Surrogate-model predictions

Crystal & Symmetry & System & Theory & Remark & Result \\
\hline
4H-SiC & P63mc & 1NN complex of one Co atom in an interstitial position with substitutional Ge on the Si site & ML-predicted HSE06 & shallow levels aren't counted & 0/-1 thermodynamic level (from VBM) 3.04 eV \\
beta-Ga2O3 & C2/m & Sr at a site normally held by Ga adjacent to substitutional N on the O site & estimated HSE06 & shallow levels aren't counted & transition level above valence band (0/-1) 2.34 eV \\